Values estimated by a neural network for real and hypothetical materials.

| compound | space group | system | theory | close anti-site pair energy [eV] |
|---|---|---|---|---|
| IrGe4 | P3121 | Ge and Ir on each other's sites, charge: 0 | ML-r²SCAN | 2.5 |